Throughout this document, values are a machine-learned model's estimates of what the named functional would produce, not calculations or measurements. Some random noise has been added.

Our ML-r2SCAN+rVV10 estimate of the impurity-modified work of separation for Cu(111) bonded to TiN(110) (rock salt structure) with S at an areal density of 12.7 nm^-2 in between (remark: this method has passed no lab check, and failed one on pairs that react) is 1.12 J/m2.
If you need the relaxed film-substrate work of separation for the Ir(111)/RuO2(110) (rutile structure) boundary decorated with O at a coverage of 3/4 ML (remark: not checked against measurements), ML-r2SCAN gives 0.1 J/m2.
For the relaxed film-substrate work of separation for the Ag(111)/HfSi(111) (FeB structure) junction incorporating C at an areal density of 4.1 nm^-2 (remark: this method has passed no lab check, and failed one on pairs that react), the ML-r2SCAN+rVV10 value is about 2.0 J/m2.
In this work, the relaxed work of adhesion for Ba(110) in contact with Zr-ended aluminium diboride-type ZrB2(0001) across an interface containing F at 1.33 monolayer coverage (remark: not checked against measurements) at the ML-r2SCAN level is 1.3 J/m².
If you need the relaxed work of separation for baddeleyite-type ZrO2(-111) coated with Re(0001), with 4.5e14 C atoms per square centimetre at the boundary (remark: this method failed a lab check: a work of adhesion's change between two substrates), ML-r2SCAN+rVV10 gives 1.1 J/m².
Going by ML-r2SCAN, the separation energy per unit area (after relaxation, impurity kept on the side that minimizes the energy) for TiN(001) on TaN-ended ε-Fe2N-type Ta2N(-12-11) with H at a coverage of 1/4 ML between them (remark: not checked against measurements) should be 1.8 J/m2.
The relaxed interfacial work of separation for Mo(110) on HfO2(100) (polar orthorhombic hafnia structure) with 7.9 atoms of H per square nanometre where the two meet (remark: this method failed a lab check: a work of adhesion's change between two substrates), according to ML-r2SCAN+rVV10, is 1.5 J/m².
System: CoSi2(111) (fluorite structure) coated with Ag(111), with 10.5 atoms/nm² of C at the boundary (remark: not checked against measurements); functional: ML-r2SCAN; relaxed separation work: about 0.7 J/m2.
The short answer is that the ML-r2SCAN+rVV10 relaxed adhesion energy (work per area to split the interface, minimized over which surface keeps the impurity) for the interface between Pt(111) and Ga-ended Ti2GaC(0001) (211 MAX structure) containing 3.5 Si atoms per square nanometre (remark: this method has passed no lab check, and failed one on pairs that react) is about 3.30 J/m2.
When the Ag(111)/Ca-ended orthorhombic perovskite-type CaTiO3(010) stack with H at 4.3 atoms per nm² between the layers (remark: this method failed a lab check: a work of adhesion's change between two substrates) is treated with ML-r2SCAN+rVV10, the work of separation (relaxed separated slabs minus the joined interface, per unit area, with the impurity on its preferred side) is 0.80 J/m2.
For the relaxed separation energy per unit area of Pt(001) on Pd-ended PdCoO2(0001) (delafossite structure) with B at a dose of 4.9e14 cm^-2 where the two meet (remark: not checked against measurements), ML-r2SCAN yields 3.8 J/m².
Evaluating the relaxed work of separation (impurity left on the energetically preferred surface) for V-ended V2AlC(0001) (211 MAX structure) covered first with Mn at a dose of 7.0e14 cm^-2 and then with Sn(100) (remark: this method has passed no lab check, and failed one on pairs that react) with ML-r2SCAN+rVV10 gives 3.6 J/m2.
We report the ML-r2SCAN interfacial work of separation for Bi(0001) deposited over Si at 12.7 atoms per nm² on ZnO(10-10) (wurtzite structure) (remark: not checked against measurements) as 0.48 J/m2.
